Calculated results with some random noise added

monoclinic HfO2, interstitial F atom directly beside a single Sn atom replacing Hf by approximate HSE06 (remark: Sn_Hf–F_i can rearrange into a lower defect; F_i can rearrange into a lower defect) => complex binding energy for total charge -3 0.16 eV
β-Ga2O3, nearest-neighbour configuration of one O atom in an interstitial position and the H_i defect by approximate HSE06 => energy released by the reaction H_i(+1) + O_i(-2) → H_i–O_i(-1) 2.34 eV
4H-SiC (P63mc), Ga on Si's site next to Ge on Si's site by approximate HSE06 => association energy for Ga_Si(0) + Ge_Si(0) → Ga_Si–Ge_Si(0) 0.05 eV
wurtzite GaN (P63mc), Cd on Ga's site next to In on Ga's site by approximate HSE06 => neutral binding energy 0 eV